| Formula | Space group | System | Functional | Energy to exchange two nearby atoms [eV] |
|---|---|---|---|---|
| Ba2 Mg1 O6 W1 | Fm-3m | pair of Mg_W and W_Mg antisite defects, charge: 0 | ML-DFT-r2SCAN | 3.85 |
| Ta2CuS7 | C2/m | Cu and Ta on each other's sites, charge: 0 | ML-r2SCAN+rVV10 | 2.15 |